{"formula": "amorphous Al₀.₆₄Si₀.₃₆O₁.₀₂₃N₀.₄₃₈", "xc": "ML-r2SCAN+rVV10", "remark": "a learned potential made the glass", "Young modulus [GPa]": 163}
{"formula": "ZrSiO4", "sg": "I41/a", "case": "Cl on O's site, in the growth that favours it most", "xc": "ML-r2SCAN with HSE06 band edges", "remark": "further charges may be stable", "midgap formation energy [eV]": 1.83}
{"formula": "Al", "sg": "P63/mmc", "case": "dilute Au solute", "xc": "ML-r2SCAN meta-GGA", "enthalpy of solution from the pure element [eV]": -0.35}
{"formula": "Mg-doped Pt at 550 K", "xc": "ML-r2SCAN meta-GGA", "free energy of grain boundary segregation [eV]": 0.02}